Compound & Space group & Functional & Remark & Result \\
\hline
CuGaS$_{2}$(110) [I$\bar{4}$2d] on a Ca$_{4}$P$_{2}$O(001) [I4/mmm] substrate, lattice match 2 & - & ML-r2SCAN+rVV10 & this method failed a lab check & ideal work of separation (W$_{sep}$) 0.8 J/m^2 \\
Si(110) contacted by ErZn$_{12}$ & - & ML-r2SCAN meta-GGA & - & interfacial energy σ 0.9 J/m^2 \\
rhombohedral AgAuSi$_{6}$ & R$\bar{3}$ & ML-r2SCAN meta-GGA & - & Drude plasma frequency 3.0 eV \\
tetragonal BaZnRhPt & P4mm & ML-r2SCAN meta-GGA & - & Drude plasma frequency 3.7 eV \\